Values estimated by a neural network for real and hypothetical materials (not first-principles results)

ML-r²SCAN run on TlZnAlF6 in C2/c (remark: without LO-TO splitting) finished: maximum zone-center phonon frequency (no LO-TO splitting) = 610 1/cm